Task: estimate the ML-r2SCAN+rVV10 with HSE06 band edges result for F substituting for Te (F_Te) in LaBi3Te6 [P21/m, monoclinic] (under the most favorable growth conditions for the defect) (remark: further charges may be stable).
Answer: ΔEf(q = -1) with the Fermi energy at the VBM 2.18 eV

Q: What does ML-r²SCAN give for Sr2RuO5 [Cmmm]?
A: The N(EF) is 0.261 per eV per atom.

Task: estimate the ML-r²SCAN result for ScCu4Zn8 [I4/mmm, tetragonal].
Answer: B/G 2.41

Q: What does ML-r²SCAN give for DyMnGe [Pnma, orthorhombic]?
A: The imaginary part of the interband dielectric function at 3 eV is 12.8.

Q: What does ML-r2SCAN shifted to the HSE06 gap give for Cs3RbCe4Ag4F24 [Cm, monoclinic]?
A: The zero-frequency electronic refractive index is 1.69.

Q: What does ML-r²SCAN give for Gd6Co2Al [Immm] (remark: probably metallic, and in good metals electrons carry most of the heat)?
A: The κph,min is 0.449 W/(m·K).

Q: What does ML-r²SCAN give for Ni2GaC [P63/mmc]?
A: The intensity reflection coefficient at 450 nm is 44.0 %.

Q: What does ML-r2SCAN + SOC give for SrLaScO4 [I4mm, tetragonal]?
A: The linear spin-splitting coefficient for holes is 0.1472 eV Å.

Task: estimate the ML-r²SCAN result for OSbTe [Pmn21, orthorhombic].
Answer: λ × ρ0 29.4 ×10⁻¹⁶ Ω m²

Q: What does ML-r²SCAN give for Y2Au4Al3Ge [P-4m2, tetragonal]?
A: The 66 component of the elastic stiffness tensor in Voigt notation is 35.4 GPa.

Task: estimate the ML-r2SCAN+rVV10 result for P-4m2 InGaAs2(100) [zincblende (110)] on Pnnm InS(100).
Answer: interface dipole potential step ΔV -0.72 eV

Task: estimate the ML-r2SCAN shifted to the HSE06 gap result for K2Li3GaO4 [Cc, monoclinic].
Answer: long-wavelength birefringence 0.0114